Estimates, from a fitted model

For each compound: ML-estimated modulus of compression [gigapascals]; ML-estimated highest zone-center phonon frequency [cm⁻¹]; ML-estimated Debye temperature Θ_D [K]; ML-estimated formation enthalpy per atom [eV/atom]; ML-estimated melting temperature T_m [K]
strontium zinc gallium nitride (SrZn2Ga2N4) 140, 710, 463, -0.58, 1672
cadmium bismuth selenide (CdBi2Se4) 46, 180, 171, -0.41, 1040
CuH2Pd2Se4O14 29, 1500, 244, -0.8, 708
Cl3 Gd1 K1 N1 O3 25, 1200, 207, -1.8, 794
samarium bismuth iridium oxide (Sm1.94Bi0.06Ir2O7) 200, 660, 392, -2.3, 1911